Machine-learning estimates.

non-crystalline hafnium yttrium titanium oxide (Y/(Hf+Y+Ti) = 0.13, Ti/(Hf+Y+Ti) = 0.07) | ML-r²SCAN+rVV10 (remark: a learned potential made the glass) | Young's modulus: 144 GPa
ordered Ge₀.₁₈₇₅Si₀.₈₁₂₅ in #1, In substituting for Ge, at the chemical potential limit most favorable to the defect | ML-r²SCAN with HSE06 band edges (remark: further charges may be stable) | formation energy with Fermi level in mid gap: 1.09 eV
chromium tin ruthenium oxide (Cr₂Sn₂RuO₁₂) in #1 | ML-r²SCAN+U | energy of formation: -1.56 eV per atom
dysprosium tin sulfide (Dy₂SnS₅) in #55, at 300 kelvin | ML-r2SCAN | isotopically pure lattice thermal conductivity: 3.8 W/(m K)
manganese iron cobalt germanide (MnFeCo₂Ge₄) in #148, (21-31) surface plane | ML-PBEsol | work function: 4.71 eV
non-crystalline tellurium barium oxide (Ba/(Te+Ba) = 0.32) | ML-r2SCAN (remark: a learned potential made the glass) | static dielectric constant: 15.4
thorium aluminum carbide (ThAl₄C₄) in #229, temperature: 300 | ML-r2SCAN | mean lattice thermal conductivity with one isotope of each element at 300 K by the Boltzmann equation in r2SCAN: 13.3 W/(m K)
R-3m KErS2(0001) on Fm-3m BaO(100) | ML-r²SCAN+rVV10 (remark: this method failed a lab check) | work of separation: 0.35 J/m²
ordered ZnSe₀.₂S₀.₈ in #119, S-on-Zn antisite defect | ML-HSE06 (remark: further charges may be stable) | transition level above valence band (0/-1): 1.91 eV
KAg₃Zn₂ intermetallic in #191, (0001) surface plane | ML-r²SCAN+rVV10 | surface energy: 0.86 J/m²
Ta₃Tc gate electrode on a-SiO₂ | ML-r2SCAN (remark: a learned potential made the glass) | unrelaxed work of separation: 2.35 J/m²
non-crystalline Ge–As–Sb–Te (12 at.% Ge, 17 at.% As, 21 at.% Sb and 50 at.% Te) | ML-r²SCAN+rVV10 (remark: a learned potential made the glass) | density: 5.59 g/cm³
NiAl₄GeO₉ in #9 | ML-r²SCAN+U and HSE06 | static permittivity: 9.2
Sr₂GeO₄ in #62, Sr vacancy (v(Sr)) diffusion, ion charge: 2, path: the easiest | ML-HSE06 on a learned potential's paths | migration barrier: 0.98 eV
Mn₄Si₃Ni₂Pt₃ in #25 | ML-r2SCAN | shear modulus: 61 GPa
In (001) deposited on Li₂S (110) | ML-r²SCAN+rVV10 (remark: this method failed a lab check) | work of separation: 0.41 J/m²
monolayer ZrS2 on Ni(100) | ML-r²SCAN+rVV10 | unrelaxed work of separation: 2.08 J/m²
CaSnO₃/AgTaₓNb₁₋ₓO₃ (x = 0.25) heterostructure (substrate: LaGa₀.₅Bi₀.₅O₃(001)) | an ML model of a dielectric-dependent hybrid + SOC (remark: this method failed a lab check) | hole barrier from the first layer into the second: -1.53 eV
W (110) coating on PbWO₄ (001) | ML-r²SCAN+rVV10 (remark: this method failed a lab check) | work of separation: 1.45 J/m²
YNi/BP (110) | ML-r²SCAN with HSE06 band edges (remark: this method failed a lab check) | electron barrier: 1.31 eV
Cr (110) coating on BaF₂ (111) | ML-r²SCAN+rVV10 (remark: this method failed a lab check) | work of separation: 0.71 J/m²
Fe₃AsO₆ (20-1) surface in #8 | ML-r²SCAN+U | ionization potential: 6.24 eV
RaSnTe₂O in #161 | ML-r2SCAN | shear modulus: 14.8 GPa
perovskite CaSnO₃ (010) deposited on KBr (110), coincidence cell 2 | ML-r²SCAN+rVV10 with HSE06 band edges | valence offset (film less substrate): -0.29 eV